README: all listed values are machine-learned estimates of what the stated method would give and should not be cited as calculations or measurements. Some random noise has been added.

With the surrogate r2SCAN functional, the interface segregation energy (referenced to the dopant inside the semiconductor, negative if the best interface site attracts it) for Se on a host lattice site at the SiGe(001) face beneath a layer of V3Ge (relaxed from COD 1538974) (remark: an idealized interface) works out to -2.6 eV.
The value we adopt for the surrogate HSE06 pair binding energy (energy of the isolated neutral defects minus that of the neutral pair) of the Al_i defect immediately neighbouring an extra Pd atom between lattice sites in zinc-blende AlAs is about 0.68 eV.
We consider the Ni_i defect at the plane of contact between Pd2As (relaxed from COD 9012381) and Si(001) (remark: an idealized interface), for which the surrogate r2SCAN dopant segregation energy (best interface site relative to the semiconductor interior, negative if the interface is preferred) is -1.2 eV.
The surrogate HSE06 data give the binding energy (energy released when two neutral defects form a neutral pair) for the O-on-Se substitution in the first coordination shell of a single Ru interstitial in bulk 2H-WSe2 as 0.43 eV.
The surrogate HSE06 prediction for the pairing energy (isolated neutral defects minus neutral pair, positive if bound) of a defect pair in silicon with a single Li atom replacing Si next to substitutional In is 1.7 eV.
With exchange and correlation described by surrogate r2SCAN, the bulk-to-interface segregation energy for amorphous TiO2 on Si(001) with Sb at a site normally held by Si at the interface (remark: an idealized interface; a learned potential made the glass) is -0.5 eV.
Result for the 1NN complex of Zn at a site normally held by Ga with Au on the Ga sublattice in Ga2O3 (C2/m), surrogate HSE06 level, binding energy (separated minus paired, all defects neutral): 1.22 eV.
With exchange and correlation described by surrogate HSE06, the defect-defect binding energy for Si at a site normally held by W paired with the Sb_W substitutional defect at nearest-neighbour distance in WS2 (P63/mmc) (remark: all defects neutral) is 0.3 eV.
Result for Br occupying one Si site immediately neighbouring P substituting for Si in SiGe (F-43m), surrogate HSE06 level, pair binding strength (energy by which the neutral pair lies below its separate neutral constituents): about 0.87 eV.
Our surrogate r2SCAN estimate of the best-site segregation energy (interface minus semiconductor interior) for substitutional Ga at the interface of Si(110) with an overlayer of Re (hcp) (remark: an idealized interface) is -1.15 eV.
The surrogate HSE06 data give the trapping energy (energy released when the neutral cluster binds one more neutral interstitial) for interstitial H held at a vacancy with one In on neighbouring lattice sites in germanium as 2.2 eV.
The complex binding energy (sum of the two neutral formation energies minus that of the neutral pair) obtained with surrogate HSE06 for the 1NN complex of one P atom in place of a host Ge atom with the Pd interstitial in SiGe, ordered as zinc blende (the real alloy is random) is about 0.71 eV.
For a single S atom replacing Si at the junction of amorphous Y0.8Al0.2O1.5 and Si(001) (remark: an idealized interface; a learned potential made the glass), the interfacial segregation energy expected from surrogate r2SCAN is about -1.0 eV.
For the segregation energy (minimum dopant energy over interface sites minus its energy within the semiconductor) for a single Na interstitial sitting between the Zr5Ge3 film and the Si(001) surface (remark: an idealized interface), the surrogate r2SCAN value is about -2.9 eV.
The short answer is that the surrogate HSE06 neutral-state binding energy for C on the Y sublattice immediately neighbouring a single B interstitial in Y2O3 (Ia-3) is 4.6 eV.
Estimated defect-pair binding energy (all species neutral, positive for attraction) for bulk 2H-MoS2 containing Hf at a site normally held by Mo and a single Co atom replacing Mo as nearest neighbours (surrogate HSE06): 1.0 eV.
Using surrogate HSE06, we find that the association energy (energy released on pairing, with all species neutral) for a single Zr interstitial with H at a site normally held by Si as its nearest neighbour in SiGe (F-43m) is 3.0 eV.
